## TlAsO2 [P-1, triclinic]
ML-r2SCAN+rVV10 results
formation energy: -1.14 eV/atom